Machine-learning estimates, not calculations

Within ML-predicted HSE06, the S_C-S_C pair in zinc-blende SiC (remark: shallow levels aren't counted) is found to have a position of the +4/+3 level above the VBM of 1.68 eV.
Within ML-HSE06, a nearest-neighbor pair of interstitial Cu and a Sr_W substitution in tungstenite (WS2) (space group P63/mmc) is found to have a neutral-state association energy of 1.79 eV.
Within ML-r2SCAN, Co migration by the interstitial mechanism in TiO2 (space group P42/mnm) (rutile, charge +1) is found to have a migration barrier of 0.89 eV.
C on N's site next to interstitial O in wurtzite GaN was studied in ML-predicted HSE06, where its binding energy of the complex formed via C_N(0) + O_i(0) → C_N–O_i(0) equals 1.3 eV.
Within ML-HSE06, tin in place of one aluminum atom paired with a tungsten atom occupying an aluminum site in corundum (Al2O3) is found to have a pair binding energy for a Fermi level at mid-gap of -0.33 eV.
The Au_C-C_i pair in diamond was studied in estimated HSE06 (remark: shallow levels aren't counted), where its transition level above valence band (-1/-2) equals 4.29 eV.
Interstitial Mn directly beside substitutional Li on the Sn site in rutile SnO2 was studied in ML-estimated HSE06 (remark: shallow levels aren't counted), where its ε(+1/0) − E_V equals 1.5 eV.
Within ML-estimated HSE06, a pair made of carbon on the oxygen site and a vanadium interstitial in cuprite (Cu₂O) (remark: shallow levels aren't counted) is found to have an E(+/0) - E_VBM of 0.95 eV.
Within surrogate HSE06, Co migration by the interstitial mechanism in AlN (space group P63mc) (wurtzite, charge +3) is found to have a hopping barrier for long-range diffusion of 2.9 eV.
Sr occupying one Hf site and Zr on the Hf sublattice on neighbouring sites in HfZrO4 (space group Pc) (an ordered alloy) was studied in ML-estimated HSE06 (remark: shallow levels aren't counted), where its E(+2/+1) − E_VBM equals 0.53 eV.
Si on the Hf sublattice paired with Fe substituting for Hf at nearest-neighbour distance in o-HfO2 (space group Pca21) was studied in ML-estimated HSE06, where its binding energy associated with Fe_Hf(+1) + Si_Hf(+1) → Fe_Hf–Si_Hf(+2) equals 0.16 eV.
Interstitial Ru diffusion in BeO (space group P63mc) (wurtzite, charge 0) was studied in estimated r2SCAN, where its energy barrier for diffusion (excluding formation) equals 1.06 eV.
Within ML-estimated r2SCAN, silver migration by the interstitial mechanism in GeO2 (space group P3121) (α-quartz, charge 0) is found to have a kinetic barrier to long-range diffusion of 0.2 eV.
Interstitial As next to interstitial vanadium (V, which isn't a vacancy) in cubic BAs (space group F-43m) was studied in ML-estimated HSE06 (remark: shallow levels aren't counted), where its transition level above valence band (+1/0) equals 0.46 eV.
N replacing an O atom paired with a Na atom at an interstitial site in cubic In2O3 was studied in ML-estimated HSE06 (remark: shallow levels aren't counted), where its charge transition level (+4/+3) below the conduction band minimum equals 1.78 eV.
Al on Si's site next to interstitial O in beta-Si3N4 was studied in ML-estimated HSE06, where its fixed-charge binding energy (q = -1) equals 0.37 eV.